All values below are estimates from a machine-learned model of what the named method would give, not calculations or measurements. Some random noise has been added.

The relaxed adhesion energy (work per area to split the interface, minimized over which surface keeps the impurity) for W(110) on TaN-ended ε-Fe2N-type Ta2N(10-11) with 9.9e14 atoms/cm² of C between them (remark: this method has passed no lab check, and failed one on pairs that react), according to surrogate r2SCAN+rVV10, is about 3.3 J/m².
In surrogate r2SCAN, the best-site segregation energy associated with the Pt interstitial at the junction of BaGe and Si(111) (remark: an idealized interface) is -1.77 eV.
Going by surrogate HSE06, the pairing energy (isolated neutral defects minus neutral pair, positive if bound) for W substituting for Ge adjacent to an empty Ge lattice site in SiGe should be 2.3 eV.
If you need the dopant segregation energy (best interface site relative to the semiconductor interior, negative if the interface is preferred) for one Pd atom in an interstitial position at the SiGe(001) face beneath a layer of Cr3Si (A15) (remark: an idealized interface), surrogate r2SCAN gives about -1.94 eV.
The surrogate r2SCAN+rVV10 functional places the impurity-modified work of separation for a layer of Mo(110) on a substrate of Ru-ended caesium chloride-type RuSi(111) with 1.0e15 C atoms per square centimetre sandwiched between them (remark: this method has passed no lab check, and failed one on pairs that react) at 3.76 J/m².
With exchange and correlation described by surrogate HSE06, the binding energy (drop in energy from two distant neutral defects to one neutral pair) for a pair of adjacent defects in SrTiO3 comprising interstitial Cl and substitutional In on the Sr site is 4.5 eV.
Note that the surrogate r2SCAN relaxed separation energy per unit area for Sb(0001)/Ta2Si(101) (CuAl2 structure) with N at an areal density of 12.3 nm^-2 between film and substrate (remark: not checked against measurements) is 0.08 J/m².
The entry for an interstitial vanadium atom sitting between the Ta2Si film and the Si(001) surface (remark: an idealized interface) records the surrogate r2SCAN dopant segregation energy (best interface site relative to the semiconductor interior, negative if the interface is preferred) as -2.3 eV.
The short answer is that the surrogate r2SCAN segregation energy (energy change on moving the dopant from inside the semiconductor to its most stable interface site) for a single Se atom replacing Si at the interface of GdSi (FeB type) on SiGe(110) (remark: an idealized interface) is -4.4 eV.
Result for the Zr_i defect at the plane of contact between amorphous Al0.6Si0.4O1.7 and Si(001) (remark: an idealized interface; a learned potential made the glass), surrogate r2SCAN level, segregation energy: -0.02 eV.
Entry for CuPd(110) on GeO2(110) (rutile structure) with Ti impurities at 3.7e14 cm⁻² between them (remark: not checked against measurements): surrogate r2SCAN relaxed work of adhesion = 2.0 J/m².
In this work, the neutral complex binding energy for a single W interstitial next to a single Zn interstitial in In2O3 at the surrogate HSE06 level is -0.1 eV.
If surrogate r2SCAN+rVV10 is used for Ir(111) on rutile-type RuO2(101) with 7.2 S atoms per square nanometre where the two meet (remark: this method has passed no lab check, and failed one on pairs that react), the resulting relaxed work of separation (cost per unit area of detaching the film, with the impurity on the more favourable face) is about 0.7 J/m2.
Surrogate HSE06 puts the binding energy for the Mo_In substitutional defect as a nearest neighbour of H occupying one P site in zinc-blende InP (remark: all defects neutral) at 0.1 eV.
Using surrogate r2SCAN, we find that the segregation energy (energy change on moving the dopant from inside the semiconductor to its most stable interface site) for a single Ge atom replacing Si at the interface of VNi3 on Si(110) (remark: an idealized interface) is 0.1 eV.
